{"compound": "β-In0.5Ga1.5O3/β-Ga2O3 heterostructure on β-Al0.5In0.25Ga1.25O3(010)", "method": "an ML model of a dielectric-dependent hybrid+SOC", "remark": "this method failed a lab check", "valence band offset (β-In0.5Ga1.5O3 relative to β-Ga2O3) [eV]": 0.04}
{"compound": "K0.5Ag0.5Nb0.5Sb0.5O3/KNbO3 heterostructure on NdScO3(001)", "method": "an ML model of a dielectric-dependent hybrid+SOC", "remark": "this method failed a lab check", "valence band offset (K0.5Ag0.5Nb0.5Sb0.5O3 relative to KNbO3) [eV]": -0.12}
{"compound": "KNbO3/SrHf0.75Sn0.25O3 on PbZr0.25Ti0.75O3(001)", "method": "an ML model of a dielectric-dependent hybrid+SOC", "remark": "this method failed a lab check", "valence band offset (KNbO3 relative to SrHf0.75Sn0.25O3) [eV]": 0.52}
{"compound": "β-Al0.5In0.25Ga1.25O3/β-Al1.25In0.5Ga0.25O3 heterostructure on β-Al0.75In0.5Ga0.75O3(−201)", "method": "an ML model of a dielectric-dependent hybrid+SOC", "remark": "this method failed a lab check", "valence band offset (β-Al0.5In0.25Ga1.25O3 relative to β-Al1.25In0.5Ga0.25O3) [eV]": 0.14}
{"compound": "β-Al0.75In0.5Ga0.75O3/β-Al1.5In0.25Ga0.25O3 heterostructure on β-Al0.75Ga1.25O3(−201)", "method": "an ML model of a dielectric-dependent hybrid+SOC", "remark": "this method failed a lab check", "valence band offset (β-Al0.75In0.5Ga0.75O3 relative to β-Al1.5In0.25Ga0.25O3) [eV]": 0.52}
{"compound": "BaZrO3/Sr0.5Pb0.5Zr0.25Hf0.75O3 heterostructure on PrScO3(001)", "method": "an ML model of a dielectric-dependent hybrid+SOC", "remark": "this method failed a lab check", "valence band offset (BaZrO3 relative to Sr0.5Pb0.5Zr0.25Hf0.75O3) [eV]": -1.21}
{"compound": "β-Al0.5In0.25Ga1.25O3/β-AlGaO3 heterostructure on β-Al0.25Ga1.75O3(010)", "method": "an ML model of a dielectric-dependent hybrid+SOC", "remark": "this method failed a lab check", "valence band offset (β-Al0.5In0.25Ga1.25O3 relative to β-AlGaO3) [eV]": 0.12}
{"compound": "SrSn0.75Ge0.25O3/Sr0.5Pb0.5Hf0.5Ti0.5O3 heterostructure on K0.5Ag0.5Ta0.75Sb0.25O3(001)", "method": "an ML model of a dielectric-dependent hybrid+SOC", "remark": "this method failed a lab check", "valence band offset (SrSn0.75Ge0.25O3 relative to Sr0.5Pb0.5Hf0.5Ti0.5O3) [eV]": -1.46}
{"compound": "La0.5Bi0.5Al0.25Sc0.75O3/LaGa0.25Sc0.75O3 on LaScO3(001)", "method": "an ML model of a dielectric-dependent hybrid+SOC", "remark": "this method failed a lab check", "valence band offset (La0.5Bi0.5Al0.25Sc0.75O3 relative to LaGa0.25Sc0.75O3) [eV]": 0.69}
{"compound": "β-Ga2O3/β-In0.5Ga1.5O3 heterostructure on β-Ga2O3(−201)", "method": "an ML model of a dielectric-dependent hybrid+SOC", "remark": "this method failed a lab check", "valence band offset (β-Ga2O3 relative to β-In0.5Ga1.5O3) [eV]": -0.32}
{"compound": "PbHf0.25Sn0.75O3/LaSc0.75Lu0.25O3 heterostructure on BiScO3(001)", "method": "an ML model of a dielectric-dependent hybrid+SOC", "remark": "this method failed a lab check", "valence band offset (PbHf0.25Sn0.75O3 relative to LaSc0.75Lu0.25O3) [eV]": 0.27}
{"compound": "Sr0.5Pb0.5TiO3/Sr0.5Pb0.5HfO3 on AgNbO3(001)", "method": "an ML model of a dielectric-dependent hybrid+SOC", "remark": "this method failed a lab check", "valence band offset (Sr0.5Pb0.5TiO3 relative to Sr0.5Pb0.5HfO3) [eV]": 0.12}